These calculated values have been blurred a little, so none is exact

A nearest-neighbor Ga_i–Mg_Ga pair in wurtzite gallium nitride was studied in approximate HSE06 (remark: Mg_Ga–Ga_i(+2) has rearranged away from the named sites), where its pair binding energy (neutral pair from neutral constituents, positive means attraction) equals 4.55 eV.
A nearest-neighbor V_O–N_O pair in ordered Hf0.5Zr0.5O2 [Pc, no. 7] (an ordered alloy) was studied in approximate HSE06 (remark: a level of N_O–v_O may be missing), where its pair binding energy (neutral pair from neutral constituents, positive means attraction) equals 1.96 eV.
A nearest-neighbor Y_Hf–Ca_Hf pair in monoclinic hafnia was studied in approximate HSE06 (remark: the host may rearrange around Ca_Hf–Y_Hf(0); the host may rearrange around Ca_Hf–Y_Hf(-1)), where its (0/-) level relative to the valence band maximum equals 0.44 eV.
Within approximate HSE06, Ga on Si's site next to In on Si's site in diamond cubic Si [Fd-3m] is found to have a pair binding energy ((Ga_Si-In_Si) (q = -2) formed from Ga_Si (q = -1) + In_Si (q = -1), positive means attraction) of -0.56 eV.
Ti on Zr's site next to Y on Zr's site in monoclinic ZrO2 [P21/c] was studied in approximate HSE06, where its (-/2-) level relative to the valence band maximum equals 4.35 eV.
Within approximate HSE06, C on O's site next to Ga on Si's site in alpha-quartz SiO2 [P3221] (remark: C_O–Ga_Si can rearrange into a lower defect) is found to have a pair binding energy ((C_O-Ga_Si) (q = -1) formed from C_O (q = 0) + Ga_Si (q = -1), positive means attraction) of 0.47 eV.
A nearest-neighbor V_O–Mg_Al pair in sapphire (aluminum oxide) was studied in approximate HSE06, where its (0/-) level relative to the valence band maximum equals 5.05 eV.
Within approximate HSE06, a nearest-neighbor B_Si–B_Si pair in 3C-silicon carbide is found to have a pair binding energy ((B_Si-B_Si) (q = -1) formed from B_Si (q = -1) + B_Si (q = 0), positive means attraction) of -0.21 eV.